Machine-learning estimates, not calculations

alpha-quartz silicon(IV) oxide, Be<sub>Si</sub>-O<sub>i</sub> pair by ML-HSE06 hybrid DFT => pair binding energy for Be<sub>Si</sub><sup>0</sup> + O<sub>i</sub><sup>+</sup> ⇌ (Be<sub>Si</sub>–O<sub>i</sub>)<sup>+</sup> (> 0 is attractive) 2.81 eV